# Properties predicted by machine learning for materials that may not exist

ML-r2SCAN+U predicts that Na4NiPoO6 in I41/amd has a transverse sound speed of 3.18 km/s.
ML-r²SCAN predicts that Mg8NiIn2 in C2/m has a transverse sound speed of 2.59 km/s.